Machine-learning estimates (not first-principles results).

Within ML-DFT-r2SCAN, tetragonal GaMn<sub>23</sub>Ta<sub>5</sub>B<sub>4</sub>C<sub>4</sub> (I4/mcm, No. 140) is found to have a shear modulus of 123 GPa.

monoclinic C<sub>10</sub>H<sub>8</sub>N<sub>2</sub>O<sub>2</sub> (C2/c, No. 15) was studied in ML-r2SCAN+rVV10, where its shear modulus equals 6.8 GPa.

Within ML-DFT-r2SCAN, hexagonal Cu<sub>2</sub>TlO<sub>4</sub> (P6<sub>4</sub>22, No. 181) is found to have a shear modulus of 33.1 GPa.

Within ML-DFT-r2SCAN, cubic NbK<sub>3</sub>S<sub>4</sub> (P-43m, No. 215) is found to have a shear modulus of 6.3 GPa.

Within ML-DFT-PBEsol, rhombohedral HfCr<sub>2</sub>MgS<sub>6</sub> (R3, No. 146) is found to have a shear modulus of 45.0 GPa.

Within ML-DFT-r2SCAN, Co2PtMg (P4/mmm) is found to have a shear modulus of 69 GPa.

Within ML-DFT-r2SCAN, trigonal Rh<sub>4</sub>Co<sub>2</sub>MnSc (P3m1, No. 156) is found to have a shear modulus of 74 GPa.

Within ML-r2SCAN+U, hexagonal Mn<sub>6</sub>Si<sub>2</sub>Sn<sub>2</sub>O<sub>13</sub> (P6<sub>3</sub>/m, No. 176) is found to have a shear modulus of 44.2 GPa.